Estimates, from a fitted model

# ML-estimated bulk modulus [gigapascals]; ML-estimated average volume per atom [Å³]; ML-estimated formation enthalpy [eV/atom]; ML-estimated melting point [K]; ML-estimated room-temperature thermal conductivity [W/(m K)]
LaMg3B2, 67, 18.8, -0.25, 1312, 26.0
Sn₃Mg₅Na₂, 34.6, 26, -0.29, 943, 2.14
RbCa₃Yb₂O₆, 103, 14.7, -3.27, 2290, 3.56
ordered Si₀.₅Sn₀.₅Zr, 121, 20, -0.85, 2055, 22.8
RhAlCa₃O₆, 152, 11.6, -2.85, 1992, 2.67
cubic Cd₂MnP (Fm-3m), 68, 19.5, -0.23, 1002, 7.4
Be₃Dy₄S₉, 77, 19.8, -1.90, 1673, 1.92
Nb₀.₁FeSb₁.₉O₄, 51, 15.5, -1.53, 1120, 2.30
CuF (copper(I) fluoride), 62, 13.4, -1.20, 867, 2.26
tetragonal SiAsS (P4/nmm), 21.7, 23, -0.47, 975, 5.5
Ag2C2, 73, 15.6, 0.62, 1022, 18.4
TbYO3, 152, 14.4, -3.89, 2466, 3.12
KCaF₃ (potassium calcium fluoride), 50, 16.8, -3.74, 1409, 4.44
Hg₂Na₁₈C₆O₂₃, 48.3, 12.5, -1.76, 984, 1.51
PdNi₂Br, 86, 15.4, -0.21, 1090, 24.3
NiLu, 92, 18.7, -0.44, 1466, 36.0